Surrogate-model predictions

surrogate HSE06 run on GaP, 0 state of Pd on interstitial sites, zinc-blende finished: migration barrier = 0.5 eV
estimated r2SCAN run on Al, Fe(Al) diffusing via V(Al), fcc finished: energy barrier for diffusion (excluding formation) = 1.09 eV
ML-r2SCAN run on SiC (P63mc), Nb_Si–V_Si complex in charge state -1, 4H finished: rate-limiting migration barrier = 4.44 eV
estimated r2SCAN run on zircon, ZrSiO4, mobile interstitial La in the +3 charge state finished: kinetic barrier to long-range diffusion = 1.58 eV
ML-estimated r2SCAN run on orthorhombic YF3, interstitial Ta atom carrying total charge +3 finished: migration barrier = 1.91 eV
estimated HSE06 run on HfO2, B in interstitial configuration in the +1 charge state, polar orthorhombic finished: migration energy = 1.12 eV
ML-HSE06 run on Ge (Fd-3m), Sr_Ge + V_Ge complex in charge state +2, diamond-cubic finished: rate-limiting migration barrier = 2.31 eV
estimated r2SCAN run on Y3Al5O12, As in interstitial configuration [+5], garnet finished: activation energy for migration = 1.68 eV